Machine-learning estimates, not calculations

Y$_2$O$_3$ (yttrium sesquioxide) [Ia$\bar{3}$, #206], W diffusing interstitially, bixbyite, q = 0 / surrogate DFT-r2SCAN / migration barrier: 1.78 eV
AlN (aluminium nitride) [P6$_3$mc, #186], Cr diffusing interstitially, wurtzite, q = +2 / estimated DFT-r2SCAN / migration barrier: 2.23 eV
SiC (carborundum) [P6$_3$mc, #186], Co diffusing interstitially, 4H, q = +2 / ML-DFT-r2SCAN / migration barrier: 2.11 eV
Ge (germanium) [Fd$\bar{3}$m, #227], diffusion of the $\mathrm{Re_{Ge}}$-$\mathrm{V_{Ge}}$ complex, diamond-cubic, q = +1 / surrogate DFT-HSE06 / migration barrier: 1.83 eV
TiO2 [P42/mnm], As migration by the interstitial mechanism, rutile, charge +3 / ML-predicted DFT-r2SCAN / migration barrier: 1.22 eV
Sc$_2$O$_3$ (scandium sesquioxide) [Ia$\bar{3}$, #206], Ge diffusing interstitially, bixbyite, q = +4 / ML-predicted DFT-r2SCAN / migration barrier: 2.09 eV
MoS2 [P63/mmc], Ru migration by the interstitial mechanism, bulk 2H, charge +4 / ML-estimated DFT-HSE06 / migration barrier: 1.45 eV
Au (gold) [Fm$\bar{3}$m, #225], diffusion of the $\mathrm{Zr_{Au}}$-$\mathrm{V_{Au}}$ complex, fcc / ML-estimated DFT-r2SCAN / migration barrier: 0.9 eV
BeO (beryllium monoxide) [P6$_3$mc, #186], diffusion of the $\mathrm{C_{O}}$-$\mathrm{V_{O}}$ complex, wurtzite, q = 0 / ML-estimated DFT-HSE06 / migration barrier: 3.23 eV
YOF (yttrium oxide fluoride) [R$\bar{3}$m, #166], W diffusing interstitially, rhombohedral, q = +2 / ML-DFT-r2SCAN / migration barrier: 1.69 eV
Nb (columbium) [Im$\bar{3}$m, #229], diffusion of the $\mathrm{In_{Nb}}$-$\mathrm{V_{Nb}}$ complex, bcc / ML-predicted DFT-r2SCAN / migration barrier: 1.04 eV
ZrO2 [P21/c], Fe migration by the vacancy mechanism, monoclinic, on Zr's site, paired with a vacancy of Zr, charge -3 / estimated DFT-HSE06 / migration barrier: 2.76 eV
LiTaO$_3$ (lithium metatantalate) [R3c, #161], Co diffusing interstitially, rhombohedral, q = +1 / estimated DFT-r2SCAN / migration barrier: 1.43 eV
Si$_3$N$_4$ (trisilicon tetranitride) [P6$_3$/m, #176], Sc diffusing interstitially, β-phase, q = +3 / ML-DFT-r2SCAN / migration barrier: 0.32 eV
GeO$_2$ (germanium(IV) oxide) [P4$_2$/mnm, #136], Pt diffusing interstitially, rutile, q = 0 / ML-DFT-r2SCAN / migration barrier: 0.8 eV
Al$_2$O$_3$ (aluminum(III) oxide) [C2/m, #12], diffusion of the $\mathrm{Ba_{Al}}$-$\mathrm{V_{Al}}$ complex, θ-phase, q = -4 / estimated DFT-r2SCAN / migration barrier: 3.03 eV
GaSb (gallium(III) antimonide) [F$\bar{4}$3m, #216], diffusion of the $\mathrm{La_{Ga}}$-$\mathrm{V_{Ga}}$ complex, zinc-blende, q = -3 / estimated DFT-r2SCAN / migration barrier: 2.31 eV
InP (indium monophosphide) [F$\bar{4}$3m, #216], Ni diffusing interstitially, zinc-blende, q = +1 / ML-estimated DFT-r2SCAN / migration barrier: 0.52 eV
AlAs [F-43m], Sb migration by the interstitial mechanism, zinc-blende, charge -1 / estimated DFT-r2SCAN / migration barrier: 0.94 eV
La2O3 [P-3m1], Sn migration by the interstitial mechanism, hexagonal, charge +2 / ML-DFT-r2SCAN / migration barrier: 1.09 eV
C (carbon) [Fd$\bar{3}$m, #227], Ni diffusing interstitially, diamond-cubic, q = +1 / ML-estimated DFT-HSE06 / migration barrier: 0.46 eV
GaAs (gallium monoarsenide) [F$\bar{4}$3m, #216], C diffusing interstitially, zinc-blende, q = -1 / surrogate DFT-r2SCAN / migration barrier: 0.83 eV
HfSiO$_4$ (hafnium(IV) silicate) [I4$_1$/amd, #141], I diffusing interstitially, zircon-type, q = -1 / ML-estimated DFT-r2SCAN / migration barrier: 0.29 eV
SiO$_2$ (silicon(IV) oxide) [P3$_2$21, #154], H diffusing interstitially, α-quartz, q = +1 / ML-estimated DFT-HSE06 / migration barrier: 0.49 eV